At the ML-r2SCAN level, SmSbS3 (#14) (at T = 300 K) shows a lattice thermal conductivity κ_pure of isotopically pure material of 1.2 W/mK.
According to ML-r2SCAN+rVV10, GeMo2O8 (P21/c) (temperature: 300) has a κ_L (avg., isotopically pure, 300 K, r2SCAN-BTE) of 7 W/mK.
At the ML-r2SCAN level, SnGe2O5 (#14) (temperature: 300) shows a κ_L (avg., isotopically pure, 300 K, r2SCAN-BTE) of 1.9 W/mK.
According to ML-r2SCAN+rVV10, Si2Te3 (P1) (temperature: 300) has a κ_L (avg., isotopically pure, 300 K, r2SCAN-BTE) of 0.7 W/mK.
At the ML-r2SCAN level, C14H19NO5S (P21) shows a κ_L (avg., isotopically pure, 300 K, r2SCAN-BTE) of 1.2 W/mK.
At the ML-r2SCAN level, AcDyBiIO4 (#1) (at T = 300 K) shows a lattice thermal conductivity κ_pure of isotopically pure material of 2.0 W/mK.
At the ML-r2SCAN level, K2Ba2OTe2 (#139) shows a κ_L (avg., isotopically pure, 300 K, r2SCAN-BTE) of 1.5 W/mK.
According to ML-r2SCAN+U, Sr2BiFeO6 (#14) (at T = 300 K) has a lattice thermal conductivity κ_pure of isotopically pure material of 3.0 W/mK.
At the ML-r2SCAN+rVV10 level, Eu2GeS4 (#4) shows a κ_L (avg., isotopically pure, 300 K, r2SCAN-BTE) of 1.1 W/mK.
According to ML-r2SCAN, C12H12BrNO5 (Cc) (at 300 K) has a lattice thermal conductivity κ_pure of isotopically pure material of 1.1 W/mK.
According to ML-r2SCAN, SrTi2O5 (#59) (at T = 300 K) has a lattice thermal conductivity κ_pure of isotopically pure material of 5 W/mK.
At the ML-r2SCAN level, La4VOSe6 (#186) shows a κ_L (avg., isotopically pure, 300 K, r2SCAN-BTE) of 0.7 W/mK.